{"formula": "Ba3PO4As", "sg": "P21/c, #14", "xc": "ML-r2SCAN meta-GGA", "modulus of rigidity (G) [GPa]": 24.5}
{"formula": "Sc2ThO4", "sg": "Cmcm, #63", "case": "neutral missing O atom (V_O), O-rich", "xc": "ML-r2SCAN meta-GGA", "formation energy E_f [eV]": 6.51}
{"formula": "TiSe2/ML PdSe2 contact", "xc": "ML-r²SCAN+rVV10 with HSE06 band edges", "remark": "this method failed a lab check", "barrier height Φ_Bn [eV]": 1.61}
{"formula": "Se in Cu at 500 K", "xc": "ML-r2SCAN meta-GGA", "segregation free energy at grain boundaries (ΔF_seg) [eV]": -0.83}
{"formula": "LiNb3O8(001)", "sg": "P21/c, #14", "xc": "ML-r2SCAN meta-GGA", "ionisation energy [eV]": 8.69}
{"formula": "NaMgGe2TaC2O3(01-13)", "sg": "P3m1, #156", "xc": "ML-r2SCAN meta-GGA", "surface energy γ [J m-2]": 1.36}
{"formula": "monolayer PtTe2 on As(0001)", "xc": "ML-r²SCAN+rVV10 with HSE06 band edges", "remark": "this method failed a lab check", "barrier height Φ_Bn [eV]": 0.44}
{"formula": "Na2SnBi(105)", "sg": "P4/mmm, #123", "xc": "ML-r²SCAN+rVV10", "work function Φ [eV]": 3.28}
{"formula": "Sr2Al3Zn5Ga2", "sg": "P-3m1", "xc": "ML-r2SCAN meta-GGA", "predicted band-gap energy [eV]": 0.00}
{"formula": "AgCd2AlS4", "sg": "I-42m, #121", "xc": "ML-r2SCAN meta-GGA", "remark": "without LO-TO splitting", "highest-frequency Γ mode without LO–TO splitting [cm⁻¹]": 423}
{"formula": "Ca4Nb6CdO13", "sg": "P-3m1", "xc": "ML-HSE06 hybrid DFT", "optical permittivity ε_opt": 6.72}
{"formula": "ScTaN2", "sg": "P63/mmc, #194", "xc": "ML-r²SCAN+rVV10", "bulk elastic modulus [GPa]": 295}